Rough figures, taken from calculations and perturbed at random

1. orthorhombic YF3, W on interstitial sites in charge state +2, unpaired electrons: 2: approximate HSE06 kinetic barrier to long-range diffusion (along [0 1 0]) 2.03 eV
2. zinc-blende InP (F-43m), nearest-neighbor pair of a vacant P site and Sn substituting for In: approximate HSE06 binding energy (positive if they attract) (Sn_In(+1) + v_P(-1) → Sn_In–v_P(0)) 0.63 eV
3. 4H-SiC, O_C–V_C pair in charge state +2: approximate r2SCAN diffusion barrier (within the (0 0 1) plane) 4.05 eV
4. β-Ga2O3, 1NN complex of the Mg-on-Ga substitution with the N-on-O substitution: approximate HSE06 association energy for Mg_Ga(-1) + N_O(+1) → Mg_Ga–N_O(0) 0.08 eV
5. β-Si3N4, vacancy on the Si sublattice with Ge on the Si sublattice as its nearest neighbour: approximate HSE06 (remark: Ge_Si–v_Si(-4) may not be converged; Ge_Si–v_Si can rearrange into a lower defect) energy of the -2/-4 transition above the valence band top 3.08 eV
6. wurtzite AlN, substitutional Ge on the Al site next to the Be_Al substitutional defect: approximate HSE06 depth of the +1/0 level below the CBM 5.21 eV
7. HfSiO4 (I41/amd), N occupying one O site as a nearest neighbour of one Al atom in place of a host Si atom: approximate HSE06 -1/-2 level relative to the VBM 3.31 eV
8. Sc2O3 (Ia-3), migration of interstitial aluminum, bixbyite, charge +3: approximate HSE06 energy barrier for diffusion (excluding formation) (in all three dimensions) 1.95 eV
9. m-HfO2, C_O-Sn_Hf complex: approximate HSE06 binding energy (positive if they attract) (Fermi level at mid-gap) 1.18 eV
10. bulk 2H-WS2, Cl-on-S substitution directly beside the Cl_S substitutional defect: approximate HSE06 (remark: Cl_S–Cl_S(+2) has its parts in two layers) binding energy (positive if they attract) (Cl_S(+1) + Cl_S(+1) → Cl_S–Cl_S(+2)) -0.51 eV
11. anatase TiO2, -5 state of Y substituting Ti and migrating via a Ti vacancy: approximate HSE06 (remark: The guest and the vacancy have formal charges of one sign, so they may repel, and be kept together only by the definition) migration energy (along [0 1 0]) 2.49 eV
12. GeO2, Al_i, q = +1, α-quartz: approximate r2SCAN migration enthalpy (in all three dimensions) 2.76 eV
13. germanium, S on Ge's site next to Sn on Ge's site: approximate HSE06 binding energy for E_F pinned at mid-gap -0.29 eV
14. quartz (SiO2) (P3221), complex of a Mg atom occupying a Si site and an extra, interstitial K atom: approximate HSE06 binding energy of the complex formed via Mg_Si(-2) + K_i(+1) → Mg_Si–K_i(-1) 2.68 eV
15. zinc-blende SiGe (F-43m), V_Ge-O_i pair, an ordered alloy: approximate HSE06 (remark: v_Ge–O_i can rearrange into a lower defect; v_Ge(0) can rearrange into a lower defect) binding energy for all-neutral constituents 2.79 eV
16. InGaZnO4 (P2/m), Ga vacancy as a nearest neighbour of the W_In substitutional defect, an ordered alloy: approximate HSE06 (remark: W_In–v_Ga can rearrange into a lower defect) energy of the +2/+1 transition above the valence band top 0.37 eV
17. zinc-blende ZnS, missing zinc atom beside aluminum replacing a zinc atom: approximate HSE06 (remark: the host may rearrange around Al_Zn–v_Zn(+1)) binding energy of the pair in charge state +1 0.34 eV
18. wurtzite ZnO, Cl atom occupying an O site next to an O vacancy: approximate HSE06 location of ε(+3/+1) above the valence band edge 0.54 eV
19. cubic BN, complex of S in place of one N atom and a vacant B site: approximate HSE06 (remark: S_N–v_B(0) has rearranged away from the named sites) thermodynamic charge transition level (+1/0) from the valence band 1.28 eV
20. zinc-blende CdTe, complex of an In atom occupying a Cd site and a P atom occupying a Te site: approximate HSE06 (remark: the host may rearrange around P_Te(+1)) binding energy evaluated at the valence band's top 0.26 eV
21. bixbyite Y2O3, Y monovacancy paired with the O monovacancy at nearest-neighbour distance: approximate HSE06 (remark: the host may rearrange around v_O–v_Y(+2)) ε(+2/-1) referenced to the valence band edge 1.21 eV
22. silicon, Au substituting for Si paired with a N_Si substitution: approximate HSE06 defect-pair binding energy for Au_Si(0) + N_Si(+1) → Au_Si–N_Si(+1) 1.22 eV
23. 2H-MoS2 (P63/mmc), complex of a Cl atom occupying a S site and an O_S substitution: approximate HSE06 binding energy of the +1 complex -0.24 eV
24. rhombohedral perovskite LaAlO3, Sr_La substitutional defect immediately neighbouring Sr at a site normally held by La: approximate HSE06 binding energy of the neutral pair 0.27 eV